Q: What does ML-r2SCAN+U give for Cu2 Ge1 Ni1 O5 (space group C2/m, #12)?
A: The modulus of elasticity in shear is 49 GPa.

Q: What does ML-HSE06 + SOC give for the InAs1−xPx (x = 0.75)/In0.8125Al0.0625Ga0.125As0.9375Sb0.0625 interface (substrate: GaSb(001)) (remark: this method failed a lab check)?
A: The CBM of In0.8125Al0.0625Ga0.125As0.9375Sb0.0625 relative to InAs0.25P0.75 is -0.3 eV.

Task: estimate the ML-r2SCAN+rVV10 result for the (130) surface of Y5MgTe4 (space group I4/m).
Answer: E_vac − EF 3.2 eV

Task: estimate the ML-r2SCAN+rVV10 result for Cd1 In1 Li1 Se3 (space group Cm, #8).
Answer: electron band mass 0.18 m_e

Task: estimate the ML-r2SCAN with HSE06's shift result for amorphous Zr0.51Al0.42Lu0.07O1.76 (remark: a learned potential made the glass; this method failed a lab check).
Answer: predicted Tauc gap energy ET 5.3 eV

Task: estimate the ML-r2SCAN+U result for Ca2Co2Ni4Sn2O15 (space group P21/c).
Answer: predicted electronic band gap 0.2 eV

Q: What does an ML model of the study of a defect (r2SCAN, against HSE06's band edges) give for interstitial Ag in ScGa3O6 (space group Cm) (remark: further charges may be stable)?
A: The formation energy of the defect with the Fermi level at mid-gap, under growth conditions that favour it is 2.9 eV.

Task: estimate the ML-r2SCAN with HSE06's shift result for amorphous Si0.68Al0.18B0.14O1.84 (remark: a learned potential made the glass; this method failed a lab check).
Answer: predicted Tauc gap energy ET 7.2 eV

Q: What does ML-HSE06 give for an As2 Ge3 Te6(010) slab (space group Cm, #8) (from the bulk band edges)?
A: The valence band maximum below the vacuum level is 4.6 eV.

Q: What does an ML model of the study of a defect (r2SCAN, against HSE06's band edges, with one trapped carrier's self-interaction removed) give for Mg on In's site in Ca4In7RhO16 (space group Pm) (remark: further charges may be stable)?
A: The formation energy of the defect with the Fermi level at mid-gap, under growth conditions that favour it is 0.0 eV.

Q: What does ML-r²SCAN give for Pd4 Y1 Zn1 Zr2 (space group R-3m, #166)?
A: The predicted electronic band gap is 0.0 eV.

Task: estimate the ML-r2SCAN+U result for H6 Mn1 Ni1 (space group R-3, #148).
Answer: B0 47 GPa